B-terminated HfB2(0001) covered by Rh(001) by ML-r²SCAN+rVV10 (remark: this method failed a lab check) -> separation work 5.7 J/m2
rutile-type GeO2(110) covered by Pb(111) by ML-r²SCAN+rVV10 (remark: this method failed a lab check) -> separation work 0.8 J/m2
VB(111) covered by Pt(001) by ML-r²SCAN+rVV10 (remark: this method failed a lab check) -> separation work 5.0 J/m2
Ti-terminated Ti2AlN(0001) covered by Na(110) by ML-r²SCAN+rVV10 (remark: this method failed a lab check) -> separation work 1.5 J/m2